Estimated by a model fitted to DFT

* F-43m BP(110) with an I4/mmm WSi2(110) overlayer: ML-r²SCAN+rVV10 (remark: this method failed a lab check: work of separation) work of separation (WoS) 2.37 J m-2
* P63/mmc Ti(10-11) with a Pm-3n Nb3Sn(100) overlayer: ML-r²SCAN+rVV10 work of separation (WoS) 4.07 J m-2
* F-43m HfPdSn(100) with a Pm-3m CsBr(100) overlayer: ML-r²SCAN+rVV10 work of separation (WoS) 0.78 J m-2
* Fm-3m SrS(100) with a P-3m1 MgAl2C2(0001) overlayer: ML-r²SCAN+rVV10 work of separation (WoS) 0.63 J m-2
* Fm-3m BaO(100) with a P21/c Bi2O3(10-1) overlayer: ML-r²SCAN+rVV10 work of separation (WoS) 0.61 J m-2
* P-3m1 HfTe2(0001) with a P63/m Nb3S4(11-20) overlayer: ML-r²SCAN+rVV10 work of separation (WoS) 0.28 J m-2
* P-3m1 CaMg2Sb2(10-11) with a Fd-3m Ge(111) overlayer: ML-r²SCAN+rVV10 work of separation (WoS) 0.95 J m-2
* Fm-3m ThN(111) on R-3m Sb(0001): ML-r²SCAN+rVV10 work of separation (WoS) 1.59 J m-2
* Pt3Sn(111) coating on LiTaO3(10−10): ML-r²SCAN+rVV10 (remark: this method failed a lab check: a work of adhesion's change between two substrates) interfacial cleavage energy 1 J m-2
* P4/mmm FePt(100) with a Pm-3m YZn(110) overlayer: ML-r²SCAN+rVV10 work of separation (WoS) 3.59 J m-2
* P63mc ZnO(11-20) with a Pca21 HfO2(210) overlayer: ML-r²SCAN+rVV10 work of separation (WoS) 1.59 J m-2
* Fm-3m PbSe(100) with a Fd-3m PrPt2(100) overlayer: ML-r²SCAN+rVV10 (remark: this method failed a lab check: work of separation) work of separation (WoS) 1.59 J m-2
* P63/mcm Y5Si3(0001) with a F-43m NiMnSb(111) overlayer: ML-r²SCAN+rVV10 work of separation (WoS) 2.52 J m-2
* Pnma SrCO3(001) with a P6/mmm AlB2(0001) overlayer: ML-r²SCAN+rVV10 (remark: this method failed a lab check: work of separation) work of separation (WoS) 0.44 J m-2
* I4/m Nb5Se4(110) on Pnma Sr3SiO(001): ML-r²SCAN+rVV10 (remark: this method failed a lab check: work of separation) work of separation (WoS) 1.1 J m-2
* I4/mmm VNi3(101) with a Pm-3m SrHg(100) overlayer: ML-r²SCAN+rVV10 work of separation (WoS) 2.96 J m-2
* Fd-3m ZrW2(100) with a Fd-3m PrPt2(110) overlayer: ML-r²SCAN+rVV10 work of separation (WoS) 4.43 J m-2
* I4/mmm NbGa3(001) on I4/mmm Pt2Si(100): ML-r²SCAN+rVV10 work of separation (WoS) 2.86 J m-2
* Pm-3m YbHg(110) on Pnnm InS(010): ML-r²SCAN+rVV10 (remark: this method failed a lab check: work of separation) work of separation (WoS) 1.86 J m-2
* Pbcm PbO(100) with a P-3m1 ZrS2(0001) overlayer: ML-r²SCAN+rVV10 work of separation (WoS) 0.29 J m-2
* Pbcn V2C(110) on Pm-3m PdCu3(110): ML-r²SCAN+rVV10 work of separation (WoS) 4.67 J m-2
* Pm-3m HoTl(110) on Pca21 CoAsS(010): ML-r²SCAN+rVV10 (remark: this method failed a lab check: work of separation) work of separation (WoS) 2.05 J m-2
* R-3c Cr2O3(0001) with a P63/mmc La(0001) overlayer: ML-r²SCAN+rVV10 (remark: this method failed a lab check: work of separation) work of separation (WoS) 3.06 J m-2
* C2/m TaTe2(20-1) with an I4/mmm MoSi2(001) overlayer: ML-r²SCAN+rVV10 work of separation (WoS) 0.87 J m-2